ML-HSE06 + spin-orbit coupling predicts that an InAlP (In fraction 0.625)/aluminum antimonide heterostructure, pseudomorphic on In0.25Al0.75As(001) (remark: this method failed a lab check) has a conduction-band offset (AlSb minus In0.625Al0.375P) of -0.1 eV.